Values estimated by a neural network for known or invented materials.

| Compound | Space group | Theory | Shear modulus [GPa] |
|---|---|---|---|
| cubic Ca5La10V3P12 | P-43n, #218 | ML-r²SCAN+D4 | 37.2 |